boron carbide (010) (Cm) with a zinc monoarsenide (010) (Pbca) overlayer by ML-r2SCAN+rVV10 (remark: this method failed a lab check) -> work of separation 2.52 J/m²
Pnma BaCl2(100) on F-43m InP(100) by ML-r2SCAN+rVV10 (remark: this method failed a lab check) -> work of separation 0.59 J/m²
beryllium telluride (111)A (F-43m) with a platinum manganese (101) (P4/mmm) overlayer, coincidence cell 3 by ML-r2SCAN+rVV10 (remark: this method failed a lab check) -> work of separation 1.55 J/m²
Pnma PtSi(101) on Fm-3m Yb(110) by ML-r2SCAN+rVV10 (remark: this method failed a lab check) -> work of separation 2.97 J/m²
Pnma BaCu2Se2(101) on C2/c Y2SiO5(10-1) by ML-r2SCAN+rVV10 (remark: this method failed a lab check) -> work of separation 0.90 J/m²
Ge4As2Te7(0001) (R-3m) with a Sc5Si3(10-10) (P63/mcm) overlayer by ML-r2SCAN+rVV10 (remark: this method failed a lab check) -> work of separation 1.96 J/m²
strontium carbonate (101) (Pnma) with a LaGa2(0001) (P6/mmm) overlayer by ML-r2SCAN+rVV10 (remark: this method failed a lab check) -> work of separation 0.80 J/m²
C2/c Li3TaO4(010) on Fd-3m La2Zr2O7(110) by ML-r2SCAN+rVV10 (remark: this method failed a lab check) -> work of separation 1.06 J/m²
titanium diselenide (0001) (P-3m1) with a strontium bismuth tantalate (110) (Cmc21) overlayer by ML-r2SCAN+rVV10 (remark: this method failed a lab check) -> work of separation 0.27 J/m²
P63/mmc AgCoO2(0001) on R-3m KDyS2(10-14) by ML-r2SCAN+rVV10 (remark: this method failed a lab check) -> work of separation 1.26 J/m²
aluminum arsenate (0001) (P3121) with a niobium digermanide (10-11) (P6222) overlayer by ML-r2SCAN+rVV10 (remark: this method failed a lab check) -> work of separation 1.19 J/m²
germanium telluride (11-20) (R3m) with a potassium fluoride (100) (Fm-3m) overlayer by ML-r2SCAN+rVV10 (remark: this method failed a lab check) -> work of separation 0.19 J/m²